Estimated by a model fitted to DFT

{"formula": "film of Zr5Te4(110) on Ni(111)", "xc": "ML-r2SCAN+rVV10", "work of separation [J/m2]": 2.13}
{"formula": "P63/mmc Tm(10-10) on P-3m1 La2O2S(0001)", "xc": "ML-r2SCAN+rVV10", "remark": "this method failed a lab check: work of separation", "work of separation [J/m2]": 1.68}